ML-r²SCAN+rVV10 predicts that C10H8CoN2S2 (C2/c) has a hole mass of 11.6 m_e.
ML-r²SCAN+rVV10 gives Ni9Cs4Fr2S12 (Fmmm) a hole mass of 4.6 m_e.
an ML model of a calculation of effective masses (r²SCAN on HSE06's structure, without spin-orbit coupling) gives Nb2GaSiO3N (P21) a mean hole mass of 0.79 mₑ.
ML-r²SCAN predicts that MnSrOS (Cmc2_1) has a hole mass of 6.7 m_e.
ML-r²SCAN+rVV10 predicts that C5H7CdI2AgO2 (P2_12_12_1) has a hole mass of 2.82 m_e.
ML-r²SCAN+U+rVV10 predicts that MnCs3F5 (I4/mcm) has a hole mass of 14.4 m_e.
ML-r²SCAN gives HgLiKSe2 (I-4m2) a hole mass of 0.79 m_e.
ML-r²SCAN+rVV10 predicts that TmAgW2O8 (I-4) has a hole mass of 4.3 m_e.